A fitted model's guesses for possibly hypothetical materials (not simulated directly)

TlFeO2 (space group P42/mnm, #136) by ML-r2SCAN+U and HSE06 => static permittivity 23
Ge/Al0.5In0.5P heterojunction on a (001) Si0.5Ge0.5 substrate by ML-HSE06 + SOC (remark: this method failed a lab check) => hole barrier from the first layer into the second 1.3 eV
K3Gd(PO4)2 (space group P21/m, #11) by ML-HSE => electronic permittivity 2.6
YCo3Sn2 (space group P6/mmm, #191) by ML-r²SCAN => shear modulus 57 GPa
GaP0.125As0.875/CdTe0.5Se0.5 heterojunction on a (001) GaAs substrate by ML-HSE06 + SOC (remark: this method failed a lab check) => hole barrier from the first layer into the second -0.1 eV
P2/c InTaO4(010) on P-6m2 WN(10-10) by ML-r2SCAN+rVV10 (remark: this method failed a lab check) => work of separation 1.5 J/m²
Ti3Re2N (space group P4132, #213), (211) slab by ML-r²SCAN => surface energy 2.6 J/m²
Mg7In2Al3 (space group P2/m, #10) by ML-r²SCAN => energy of formation 0.0 eV per atom
In0.1875Al0.8125Sb/AlSb on GaSb(110) by ML-HSE06 + SOC (remark: this method failed a lab check) => electron barrier from the first layer into the second 0.1 eV
MgSc12Sn2O23 (space group R-3, #148) by ML-DD-RSH-CAM => estimated band gap 7.3 eV
Sn3GeP4H4 (space group Cc, #9), (010) slab by ML-RPBE => adsorption energy of O by RPBE 0.3 eV
Pd3AgGe (space group I4/mmm, #139) by ML-r²SCAN => plasma energy in r2SCAN 5.8 eV
V4Fe3Pd (space group P4/mmm, #123) by ML-r²SCAN => energy of formation -0.1 eV per atom
MoFeAs2 (space group P21/m, #11) by ML-r²SCAN => plasma frequency 2.4 eV
HfZn2Sn3S4O4 (space group P41) by ML-HSE => electronic permittivity 6.6
Pd5Cu2Au5 (space group P6/mmm, #191) by ML-r²SCAN => energy of formation -0.1 eV per atom